Properties predicted by machine learning for materials that may not exist (not calculations):

[ML-r2SCAN] amorphous Y46Si25Ti20Al9 oxide (remark: a learned potential made the glass): energy of formation (E_form) = -3.40 eV per atom
[ML-r2SCAN] amorphous Si0.78Ta0.17Ti0.05OxNy (N/(N+O) = 0.37) (remark: a learned potential made the glass): energy of formation (E_form) = -2.13 eV per atom
[ML-r2SCAN] amorphous Si0.58Y0.26Sc0.16O1.79 (remark: a learned potential made the glass): energy of formation (E_form) = -3.26 eV per atom
[ML-r2SCAN+D3] amorphous As17Ge10Se73 (remark: a learned potential made the glass): energy of formation (E_form) = -0.05 eV per atom
[ML-r2SCAN+D3] amorphous Si7Ga4Se89 (remark: a learned potential made the glass): energy of formation (E_form) = -0.07 eV per atom
[ML-r2SCAN] amorphous Si0.78Ti0.14Ta0.08O2.04 (remark: a learned potential made the glass): energy of formation (E_form) = -2.95 eV per atom
[ML-r2SCAN] amorphous Te0.53Al0.47OxNy (N/(N+O) = 0.39) (remark: a learned potential made the glass): energy of formation (E_form) = -1.56 eV per atom
[ML-r2SCAN] amorphous Si0.49Mg0.33Y0.12Ta0.06O1.64 (remark: a learned potential made the glass): energy of formation (E_form) = -3.04 eV per atom
[ML-r2SCAN] amorphous Al20.1Ta8.5Si6.7O64.7 (remark: a learned potential made the glass): energy of formation (E_form) = -3.03 eV per atom
[ML-r2SCAN] amorphous Sr0.37Y0.32Si0.31O1.47 (remark: a learned potential made the glass): energy of formation (E_form) = -3.36 eV per atom
[ML-r2SCAN+D3] amorphous S38Ge19Te33Se10 (remark: a learned potential made the glass): energy of formation (E_form) = -0.11 eV per atom
[ML-r2SCAN] amorphous Si71Al19Ti10 oxide (remark: a learned potential made the glass): energy of formation (E_form) = -2.96 eV per atom
[ML-r2SCAN+D3] amorphous As10Sb8S67Se15 (remark: a learned potential made the glass): energy of formation (E_form) = 0.02 eV per atom
[ML-r2SCAN] amorphous Se53Ta47 oxide (remark: a learned potential made the glass): energy of formation (E_form) = -2.18 eV per atom
[ML-r2SCAN+D3] amorphous As31Sb9Te60 (remark: a learned potential made the glass): energy of formation (E_form) = 0.10 eV per atom
[ML-r2SCAN] amorphous Ta51Si26Y16Sc7 oxynitride with 33% N (remark: a learned potential made the glass): energy of formation (E_form) = -2.41 eV per atom